1. triclinic Te7As7I3Cl3F [P-1, triclinic]: ML-HSE estimated band gap 1.44 eV
2. GaP (110)/YH2 interface: ML-r2SCAN with HSE06 band edges (remark: this method failed a lab check) electron barrier 1.01 eV
3. c-BN (110)/PtGe interface: ML-r2SCAN with HSE06 band edges (remark: this method failed a lab check) electron barrier 2.67 eV
4. triclinic Cu2SnO5 [P1, triclinic]: ML-r2SCAN+rVV10 estimated band gap 0.19 eV
5. two-layer CaCdAsBr: ML-r2SCAN+rVV10 (remark: this method failed a lab check) work of separation 0.277 J/m²
6. amorphous Al51Hf49 oxynitride with 71% N: ML-r2SCAN+rVV10 (remark: a learned potential made the glass) density 7.10 g/cm³
7. monoclinic CrNi3Pt [C2/m, monoclinic]: ML-r²SCAN plasma frequency 2.90 eV
8. bcc chromium, rhodium dissolved at low concentration: ML-r²SCAN heat of solution from its element 0.19 eV
9. R-3 Mo3Te4 (11-20)/Pnma YAlO3 (001) stack, fit 2: ML-r2SCAN+rVV10 (remark: this method failed a lab check) work of separation 0.60 J/m²
10. BaPb–amorphous HfSiO4 interface: ML-r²SCAN (remark: a learned potential made the glass; this method failed a lab check) effective work function 3.63 eV
11. monoclinic ErNbH4 [Pm, monoclinic]: ML-r²SCAN plasma frequency 1.78 eV
12. orthorhombic ordered Al0.6Ga0.4TeSe0.8S1.2 [Cmmm, orthorhombic]: ML-r2SCAN+rVV10 bulk modulus 25.2 GPa
13. tetragonal ordered CuIn0.5Al0.5Te2 [I-42m, tetragonal], Co_Cu center: ML-r2SCAN+rVV10 with HSE06 band edges (remark: further charges may be stable) transition level above valence band (+1/0) 0.54 eV
14. amorphous In0.46Ga0.4Zn0.14O1.43: ML-r2SCAN+rVV10 (remark: a learned potential made the glass) formation energy -1.84 eV/atom
15. Fm-3m Li3Sb (111)/P63/mmc WSe2 (0001) stack: ML-r2SCAN+rVV10 (remark: this method failed a lab check) work of separation 0.41 J/m²
16. film of Sb (0001) on Al-ended Ti2AlC (0001): ML-r2SCAN+rVV10 (remark: this method failed a lab check) work of separation 0.81 J/m²
17. Ag23InBAs7S32 [Cm], (11-2) surface: ML-r²SCAN surface energy 0.27 J/m²
18. Al2Ti2HfSi2O13 [P312], temperature: 300: ML-r²SCAN mean lattice thermal conductivity with one isotope of each element at 300 K by the Boltzmann equation in r2SCAN 10.0 W/(m K)
19. half-Heusler HoNiSb, (100) face, from the bulk band edges: ML-HSE (remark: 4f levels left out) ionization energy 3.72 eV
20. cubic Mg3Au4Sn [Im-3m, cubic], (111) face: ML-r²SCAN surface energy 0.75 J/m²
21. orthorhombic ScTaC [Pmmn, orthorhombic]: ML-r2SCAN+rVV10 estimated band gap 0.00 eV
22. In2Si2O7 [C2/m], C on O's site: ML-r2SCAN with HSE06 band edges (remark: further charges may be stable) transition level above valence band (0/-1) 3.28 eV
23. interface of β-Al0.75In0.25GaO3 with β-(In0.25Ga0.75)2O3, pseudomorphic on β-Ga2O3(010): an ML model of a dielectric-dependent hybrid + spin-orbit coupling (remark: this method failed a lab check) hole barrier from the first layer into the second -0.03 eV
24. Al3Ru on amorphous ZrO2 with 7 O/nm² between them: ML-r²SCAN (remark: a learned potential made the glass) unrelaxed work of separation 3.35 J/m²